Rough figures, taken from calculations and perturbed at random

cubic Y2O3 (Ia-3), vacancy of O next to a vacancy of Y by approximate HSE06 hybrid DFT => charge-state transition level (-/2-) under the CBM 1.14 eV
alpha-Al2O3, complex formed by a Zn atom occupying an Al lattice site and a C atom occupying an Al lattice site (Zn_Al–C_Al) by approximate HSE06 hybrid DFT (remark: C_Al–Zn_Al(-3) has rearranged away from the named sites; the host may rearrange around C_Al–Zn_Al(-3)) => charge-state transition level (2-/3-) referenced to the VBM 6.01 eV
rutile GeO2 (P4_2/mnm, No. 136), complex formed by a Si atom occupying a Ge lattice site and an As atom occupying a Ge lattice site (Si_Ge–As_Ge) by approximate HSE06 hybrid DFT => pairing energy (Fermi energy at the valence band edge, isolated defects minus complex) 0.21 eV
bixbyite In2O3 (Ia-3), interstitial O by approximate HSE06 hybrid DFT => charge-state transition level (+/0) referenced to the VBM 1.05 eV
4H-SiC, carbon divacancy (V_C–V_C) by approximate HSE06 hybrid DFT => pairing energy (V_C^{+} + V_C^{2+} -> (V_C–V_C)^{3+}, isolated defects minus complex) -0.59 eV
monoclinic HfO2 (P2_1/c, No. 14), complex formed by a Sn atom occupying a Hf lattice site and a Lu atom occupying a Hf lattice site (Sn_Hf–Lu_Hf) by approximate HSE06 hybrid DFT => pairing energy (Lu_Hf^{-} + Sn_Hf^{0} -> (Lu_Hf–Sn_Hf)^{-}, isolated defects minus complex) 0.46 eV
BN (F-43m), Ru migration by the interstitial mechanism, zinc-blende, charge +2 by approximate HSE06 hybrid DFT => ΔEm for 3D migration 4.04 eV
wurtzite GaN (P63mc), Al on Ga's site next to interstitial F by approximate HSE06 hybrid DFT (remark: Al_Ga–F_i can rearrange into a lower defect; F_i can rearrange into a lower defect) => pairing energy (neutral pair from neutral constituents, isolated defects minus complex) 0.31 eV